Estimates for ideal, clean interfaces

[ML-r²SCAN+rVV10] I4_1/amd Sn(100)/I-42d CuAlS2(101) interface (remark: this method failed a lab check: work of separation): work of separation W_sep = 0.53 J m⁻²
[ML-r²SCAN+rVV10] Pm-3m SrHg(100) on P4/nmm LaSF(001) (remark: this method failed a lab check: work of separation): work of separation W_sep = 1.11 J m⁻²
[ML-r²SCAN+rVV10] Pm-3m Ca3SnO(110)/F-43m CdS(110) interface: work of separation W_sep = 1.26 J m⁻²
[ML-r²SCAN+rVV10] Pnma LaCrO3(110)/Fm-3m LiBr(100) interface: work of separation W_sep = 0.45 J m⁻²
[ML-r²SCAN+rVV10] Pnma TiSi(210)/R-3m RbHoS2(0001) interface (remark: this method failed a lab check: work of separation): work of separation W_sep = 0.28 J m⁻²
[ML-r²SCAN+rVV10] P6_3mc BeO(10-10)/R-3c TeO3(11-20) interface: work of separation W_sep = 1.39 J m⁻²
[ML-r²SCAN+rVV10] Cmcm LaRh(001)/Pnma TiB(001) interface: work of separation W_sep = 3.09 J m⁻²
[ML-r²SCAN+rVV10] Pm-3m SmRh(111)/F-43m AlSb(110) interface (remark: this method failed a lab check: work of separation): work of separation W_sep = 2.26 J m⁻²
[ML-r²SCAN+rVV10] P4/mmm MnPt(101)/I4_1/amd Sn(101) interface: work of separation W_sep = 2.1 J m⁻²
[ML-r²SCAN+rVV10] Pm-3m AuZn(110)/Pnma LaYO3(001) interface (remark: this method failed a lab check: work of separation): work of separation W_sep = 1.33 J m⁻²
[ML-r²SCAN+rVV10] Fm-3m Co(100)/Pmmn Cu3Al(001) interface: work of separation W_sep = 3.69 J m⁻²
[ML-r²SCAN+rVV10] Fm-3m Au(100)/P6_3/mcm Zr5Al3C(10-10) interface: work of separation W_sep = 3.9 J m⁻²
[ML-r²SCAN+rVV10] Pnma CaSnO3(001) on P63/m Si3N4(10-10): work of separation W_sep = 2.33 J m⁻²
[ML-r²SCAN+rVV10] C2/m NbSb2(20-1)/Fd-3m Bi2Ru2O7(100) interface: work of separation W_sep = 1.32 J m⁻²
[ML-r²SCAN+rVV10] I4/m Ti5Se4(110)/P6_3mc CdSe(10-10) interface (remark: this method failed a lab check: work of separation): work of separation W_sep = 0.57 J m⁻²
[ML-r²SCAN+rVV10] C2/m As2Te3(100)/R-3m LiRhO2(0001) interface: work of separation W_sep = 0.31 J m⁻²
[ML-r²SCAN+rVV10] Cu3Au(111)/C-terminated WC(0001) (remark: this method has passed no lab check, and failed one on pairs that react): work of separation W_sep = 3.79 J m⁻²
[ML-r²SCAN+rVV10] Im-3m Ta(110)/Cmcm TiSi2(010) interface: work of separation W_sep = 4.71 J m⁻²
[ML-r²SCAN+rVV10] P4/nmm LaOF(100)/P-1 Te3SeO8(001) interface: work of separation W_sep = 0.5 J m⁻²
[ML-r²SCAN+rVV10] P6_3/mmc Ti2AlN(0001)/C2/c BiVO4(11-1) interface (remark: this method failed a lab check: work of separation): work of separation W_sep = 3.95 J m⁻²
[ML-r²SCAN+rVV10] Pm-3m TiIr3(100) on Pm-3m SrMnO3(100) (remark: this method failed a lab check: work of separation): work of separation W_sep = 4.11 J m⁻²
[ML-r²SCAN+rVV10] Pnma TiB(001) on P-3m1 CaMg2As2(0001) (remark: this method failed a lab check: work of separation): work of separation W_sep = 1.79 J m⁻²
[ML-r²SCAN+rVV10] Ni(001)/polar orthorhombic hafnia-structured HfO2(110) (remark: this method failed a lab check: a work of adhesion's change between two substrates): work of separation W_sep = 2.22 J m⁻²
[ML-r²SCAN+rVV10] P2_1/c SrNb2O6(010)/Fm-3m LiBr(100) interface: work of separation W_sep = 0.75 J m⁻²
[ML-r²SCAN+rVV10] Imm2 Cu2SnTe3(010) on Cmce CoGe2(110): work of separation W_sep = 1.59 J m⁻²
[ML-r²SCAN+rVV10] Fm-3m Na2O(110)/P4/nmm LaCuOS(001) interface: work of separation W_sep = 1.25 J m⁻²
[ML-r²SCAN+rVV10] Fd-3m LiGa(110)/Imma BaPbO3(121) interface (remark: this method failed a lab check: work of separation): work of separation W_sep = 3.43 J m⁻²
[ML-r²SCAN+rVV10] I-42d CuInTe2(110)/I-42d AgGaTe2(110) interface: work of separation W_sep = 0.88 J m⁻²
[ML-r²SCAN+rVV10] I-42d CuInSe2(110) on Pm-3m Ca3PN(110): work of separation W_sep = 1.02 J m⁻²
[ML-r²SCAN+rVV10] I4/mcm Co2B(110)/Fm-3m SrS(100) interface (remark: this method failed a lab check: work of separation): work of separation W_sep = 1.35 J m⁻²
[ML-r²SCAN+rVV10] Pm-3m LaZn(100)/I4/mcm Zr2Si(101) interface: work of separation W_sep = 2.75 J m⁻²
[ML-r²SCAN+rVV10] Pmc2_1 ScAlN2(110) [wurtzite (10-10)]/Fm-3m Rb2O(110) interface: work of separation W_sep = 1.98 J m⁻²